Surrogate-model predictions

Task: estimate the ML-estimated HSE06 result for the O_i defect paired with a single Ga atom replacing C at nearest-neighbour distance in diamond (C).
Answer: binding energy when E_F lies at the conduction band's bottom -0.7 eV

Q: What does ML-predicted HSE06 give for a complex of the Cr interstitial and the Be_Al substitutional defect at nearest-neighbour separation in α-Al2O3?
A: The binding energy (positive if they attract) (Be_Al(-1) + Cr_i(-1) → Be_Al–Cr_i(-2)) is 0.11 eV.